NiFeTa₄O₁₂ in Cmmm, #65; ML-hybrid DFT (HSE06); high-frequency dielectric constant: 4.82
CuPdPtAg in Pmmm, #47; ML-DFT (r2SCAN); estimated VBM–CBM gap: 0.00 eV
FrMg(SiO₃)F in P6̄2m, #189, (101̄0) facet; ML-DFT (r2SCAN); γ_surf: 0.64 J/m²
MoTcBr₇ in R3̄m, #166, at 300 kelvin; ML-r²SCAN+rVV10; κ_lat without phonon-isotope scattering: 1.21 W m-1 K-1
NiSiAsP₂ in Cm, #8, (311̄) facet; ML-DFT (r2SCAN); γ_surf: 0.86 J/m²
CsCrBr₃ in P1̄, #2; ML-r²SCAN+U+rVV10 (remark: without LO-TO splitting); highest optical phonon frequency at Γ: 251 cm⁻¹
Sr₅Sm₈Zn₄O₂₁ in I4/m, #87; ML-DFT (r2SCAN); static dielectric constant: 21.6
Nb₄FeBi₂ in I4/mcm, #140; ML-r²SCAN+rVV10; plasma frequency ωp: 2.17 eV
LiYVO4 in Pbcm, neutral Y vacancy, Y-rich; ML-r²SCAN+U; defect formation energy: 7.60 eV
BiCa₂InN₄ in Pmn2₁, #31; ML-DFT (r2SCAN); ε_elec from r2SCAN: 6.87
junction between SrHfO₃ and LaGaₓSc₁₋ₓO₃ (x = 0.5) (substrate: SrTiO₃(001)); an ML model of a dielectric-dependent hybrid with spin–orbit coupling (remark: this method failed a lab check); CBO (second layer − the first layer): 0.72 eV
KLiMg₂Si₄O₁₀H₂ in C2/m, #12; ML-DFT (r2SCAN) (remark: without LO-TO splitting); highest optical phonon frequency at Γ: 2538 cm⁻¹
Ni(100) [Fm3̄m]/CdS(111)A [F4̄3m] interface; ML-r²SCAN+rVV10 (remark: this method failed a lab check); work of separation: 2.33 J/m²
Sr(0001) [P6₃/mmc]/ZrAl₃(001) [I4/mmm] interface; ML-r²SCAN+rVV10 (remark: this method failed a lab check); work of separation: 1.65 J/m²
C13H23BN2 in P21; ML-r²SCAN+rVV10; electron effective mass: 5.3 m₀
Fm-3m SrF2(111) on P-4m2 InGaSb2(100) [zincblende (110)]; ML-r²SCAN+rVV10 with HSE06 band edges; VBO (film − the substrate): -5.86 eV